{"compound": "R-3m PdCoO2(01-15) on P-1 Mg2V2O7(001)", "method": "ML-r2SCAN+rVV10 with HSE06 band edges", "remark": "this method failed a lab check", "φ_Bn [eV]": 0.71}
{"compound": "VIr₃/GaN(0001) interface", "method": "ML-DFT (r2SCAN)", "interface energy per unit area [J/m2]": 1.91}